Estimates, from a fitted model

For each compound: ML-estimated refractive index; ML-estimated formation energy [eV/atom]; ML-estimated static dielectric constant
H4NO4F 1.5 -0.55 4.67
Cu2Tl2S3O12 (space group P213) 1.8 -1.3 8.7
NiGaAlO4 1.9 -2.5 9.0
CuGa0.87In0.13S2 2.7 -0.72 9.2
Re2Tb2O7 2.5 -2.7 16.8
GaBiSCl4 2.0 -1.1 12.2
KMnW2O8 1.9 -2.2 10.2
Na1.98Li0.02SeO4 1.5 -1.6 6.1